Machine-learning estimates for known or invented materials.

ML-r2SCAN with HSE06 band edges gives Li on the Zn site in orthorhombic Zn3MgCsAs2P [Pmm2] (remark: further charges may be stable) a (0/−1) charge transition level above the VBM of 0.04 eV. ML-r2SCAN and r2SCAN+rVV10 gives tetragonal Zn2CdMgS4 [P-4m2] an optical dielectric constant of 4.97.